- Ba2PbZr4SnO12 (space group Pmm2): ML-r2SCAN r2SCAN high-frequency relative permittivity 5.2
- Nd2O3/InSb heterojunction: ML-r²SCAN with hybrid band edges (remark: a learned potential made the glass; this method failed a lab check; 4f levels left out) CBM of Nd2O3 relative to InSb 2.8 eV
- ZrFeCu4(100) surface (space group F-43m): an ML model of the study of adsorption in HSE06 (starting from r²SCAN's structures) ΔE_ads(CO) at the HSE06 level -1.8 eV
- monolayer MoSi2N4 supported on NbSe2: ML-r²SCAN+rVV10 with HSE06 band edges (remark: this method failed a lab check) Φ_Bn 1.9 eV
- TiFeSi (space group Pnma), iron–silicon anti-site defect pair, charge: 0: ML-r2SCAN ΔE for site exchange of a nearby atom pair 2.5 eV
- melt-quenched amorphous 98SiO2·2Bi2O3: ML-r²SCAN with HSE06's shift (remark: a learned potential made the glass; this method failed a lab check) predicted optical gap E_opt from Tauc extrapolation 6.3 eV
- GaZn on amorphous ZrO2 with 2 O/nm² between them: ML-r2SCAN (remark: a learned potential made the glass; this method failed a lab check) WF_eff 4.2 eV
- Cr4C3N (space group R3m): ML-r2SCAN heat of formation -0.1 eV atom⁻¹